Neural-network predictions (not first-principles results):

ML-r2SCAN on a learned potential's paths run on CdSb2 (space group P43212, No. 96), cadmium diffusion via vacancies, ion charge: 2, path: the easiest finished: migration energy = 0.77 eV
ML-r2SCAN on a learned potential's paths run on Sc3PN (space group Cmcm, No. 63), nitrogen diffusion via vacancies, path: the easiest finished: migration energy = 3.18 eV
ML-r2SCAN+rVV10 on a learned potential's paths run on YSc4Te5 (space group I4/m, No. 87), tellurium diffusion via vacancies, path: the easiest finished: migration energy = 1.37 eV
ML-r2SCAN on a learned potential's paths run on BaCl2F7 (space group P1, No. 1), chlorine diffusion via vacancies, ion charge: 2, path: the easiest finished: migration energy = 0.83 eV
ML-r2SCAN+rVV10 on a learned potential's paths run on C30H37NO6 (space group P1), N migration by the interstitial mechanism, charge: 2, path: the easiest finished: migration energy = 0.83 eV
ML-HSE06 on a learned potential's paths run on ScSiO2N (space group P63cm, No. 185), oxygen diffusion via vacancies, ion charge: -2, path: the easiest finished: migration energy = 1.09 eV
ML-HSE06 on a learned potential's paths run on TbMg2CuRu4O12 (space group R-3m), Cu migration by the interstitial mechanism, charge: 2, path: the easiest finished: migration energy = 0.38 eV
ML-r2SCAN on a learned potential's paths run on ZnSn4 (space group Ccce, No. 68), tin diffusion via vacancies, path: the easiest finished: migration energy = 0.22 eV
ML-r2SCAN on a learned potential's paths run on Ga3Au2Ge4 (space group C2/m), Ge migration by the interstitial mechanism, path: the easiest finished: migration energy = 0.32 eV
ML-r2SCAN on a learned potential's paths run on TmNi2P2 (space group I4/mmm, No. 139), Tm_i migration, path: the easiest finished: migration energy = 1.28 eV
ML-r2SCAN on a learned potential's paths run on V2Pd9Te (space group P4/mmm, No. 123), interstitial vanadium diffusion, path: the easiest finished: migration energy = 1.10 eV
ML-r2SCAN on a learned potential's paths run on Na2YReN4 (space group I212121), Na migration by the interstitial mechanism, charge: 2, path: the easiest finished: migration energy = 0.30 eV
ML-HSE06 on a learned potential's paths run on Sr2Nb6O15(TeO3)2 (space group C2/m, No. 12), strontium diffusion via vacancies, ion charge: 2, path: the easiest finished: migration energy = 2.86 eV
ML-HSE06 on a learned potential's paths run on BaBiO(BO3) (space group Pnma, No. 62), barium diffusion via vacancies, ion charge: 2, path: the easiest finished: migration energy = 2.41 eV
ML-r2SCAN on a learned potential's paths run on TeSe3 (space group P21/c), Se migration by the vacancy mechanism, charge: -2, path: the easiest finished: migration energy = 0.59 eV
ML-r2SCAN on a learned potential's paths run on CaMn2Sb4O13 (space group P-31m, No. 162), oxygen diffusion via vacancies, ion charge: 2, path: the easiest finished: migration energy = 1.01 eV
ML-r2SCAN on a learned potential's paths run on Ca3In3Si (space group Cmcm, No. 63), calcium diffusion via vacancies, path: the easiest finished: migration energy = 0.91 eV
ML-r2SCAN on a learned potential's paths run on LiNb3O8 (space group C2/c), Li migration by the vacancy mechanism, charge: 1, path: the easiest finished: migration energy = 1.12 eV
ML-r2SCAN on a learned potential's paths run on Ti2RuB2 (space group P4/mnc, No. 128), boron diffusion via vacancies, path: the easiest finished: migration energy = 3.23 eV
ML-r2SCAN on a learned potential's paths run on Ta3S4 (space group P63/m, No. 176), S_i migration, path: the easiest finished: migration energy = 0.79 eV
ML-r2SCAN on a learned potential's paths run on BaBi2O6 (space group P-31m, No. 162), Ba_i migration, ion charge: 2, path: the easiest finished: migration energy = 0.85 eV
ML-r2SCAN on a learned potential's paths run on ScZr3 (space group Pm-3m, No. 221), zirconium diffusion via vacancies, path: the easiest finished: migration energy = 0.66 eV
ML-r2SCAN+U+rVV10 on a learned potential's paths run on RbTlFe2Br8 (space group P-1, No. 2), bromine diffusion via vacancies, ion charge: -1, path: the easiest finished: migration energy = 0.56 eV
ML-r2SCAN on a learned potential's paths run on V2N (space group Fd-3m, No. 227), vanadium diffusion via vacancies, path: the easiest finished: migration energy = 1.86 eV